NaY2AuO5 is described by an ML-estimated index n of 2.06.
fwiw the ML-estimated refractive index of Lu0.8Yb1.2O3 is 1.93
The ML-estimated refractive index n of BaH12Cl2O6 is 1.53 (room temperature).
RT ML-estimated refraction index of CaCl2O6: 1.56